the interface of β-(Al0.625Ga0.375)2O3 with β-Al0.25In0.25Ga1.5O3 grown on β-Al0.75In0.5Ga0.75O3(−201) was studied in an ML model of a dielectric-dependent hybrid + SOC (remark: this method failed a lab check), where its valence band discontinuity ΔEv (positive if higher in β-Al1.25Ga0.75O3) equals -0.31 eV.
orthorhombic SrLa2Mg3O7 in Pbam was studied in ML-r2SCAN+U, where its formation energy equals -3.26 eV per atom.